A fitted model's guesses for possibly hypothetical materials.

[ML-r2SCAN] rhombohedral Sr3ZnPdO6 [R-3c]: mean longitudinal polar phonon = 49.1 meV
[ML-r2SCAN] tetragonal iron(III) antimonate [I41md]: mean longitudinal polar phonon = 73.8 meV